Learned estimates of DFT results for real and hypothetical materials (not calculations)

formula, theory, remark, work of separation [J/m^2]
2L-TiPI, ML-r2SCAN+rVV10, this method failed a lab check, 0.303
bilayer bismuth (group 64), ML-r2SCAN+rVV10, this method failed a lab check, 0.374
bilayer V2NiSe4, ML-r2SCAN+rVV10, this method failed a lab check, 0.375
2L-WCu2Te4, ML-r2SCAN+rVV10, this method failed a lab check, 0.338
2L-HfTe3, ML-r2SCAN+rVV10, this method failed a lab check, 0.381
bilayer MgCl2 (group 164), ML-r2SCAN+rVV10, this method failed a lab check, 0.168
2L-Cu3Se2O6Cl2, ML-r2SCAN+rVV10, this method failed a lab check, 0.270
2L-HS2Rh, ML-r2SCAN+rVV10, this method failed a lab check, 0.571